Formula, Symmetry, System, Theory, Remark, Result
Ba2VN3, Cmce, Si on V's site, ML-r²SCAN with HSE06 band edges, further charges may be stable, (+/0) donor level above the valence band 0.18 eV
glassy GeSbTe (atomic ratio Ge:Sb:Te = 27:12:61), -, -, ML-r²SCAN+D3, a learned potential made the glass, predicted bandgap energy with band tails omitted 0.92 eV
film of Ir (111) on HfGeO4 (001), -, -, ML-r²SCAN+rVV10 with HSE06 band edges, -, barrier height Φ_Bn 2.40 eV
orthorhombic intermetallic Y2IrPtGa4, Amm2, -, ML-r²SCAN, -, plasma energy ħω_p 4.30 eV
cubic HoN (holmium nitride), Fm-3m, -, ML-r²SCAN, -, static ε_r 90
(001)-oriented tetragonal SrCu2GeS4 surface, I-42m, -, ML-r²SCAN+rVV10, -, valence band maximum below the vacuum level 5.35 eV
"a-SiO2/(B,Ge)O_x/a-HfO2 (B:Ge = 50:50 in the interlayer)", -, -, ML-r²SCAN, a learned potential made the glass; this method failed a lab check; the HfO2 is largely crystalline, ΔV_th -0.146 V
monoclinic Rb3CdB5O10, P2_1/c, -, ML-r²SCAN, -, hole effective mass 14.6 m0
orthorhombic Ba12Ca2LaMgCu2, Immm, -, ML-r²SCAN, -, plasma energy ħω_p 1.32 eV
(331)-oriented cubic intermetallic LiGdPdSn surface, F-43m, -, ML-r²SCAN, -, meta-GGA (r2SCAN) adsorption energy for *O -2.31 eV
hexagonal Sc3RhAl3Ge2 (scandium rhodium aluminum germanide), P-62m, -, ML-r²SCAN, -, rigidity modulus 82 GPa
ZnSe (110) (F-43m) with a BaF2 (111) (Fm-3m) overlayer, -, -, ML-r²SCAN+rVV10 with HSE06 band edges, -, hole barrier from the film into the substrate -4.33 eV
Ta2Mo2O11, C2/m, at 300 K, ML-r²SCAN, -, κ_L (isotopically pure) 3.5 W/(m K)
orthorhombic HgZn2S3 (mercury zinc sulfide), Fdd2, -, ML-r²SCAN, -, high-frequency dielectric constant 6.38
tetragonal Sr2BeSi2O7, P-42_1m, -, ML-r²SCAN, -, rigidity modulus 62 GPa
orthorhombic Mg3O2 (magnesium oxide), Ama2, -, ML-r²SCAN, -, predicted E_gap 0.00 eV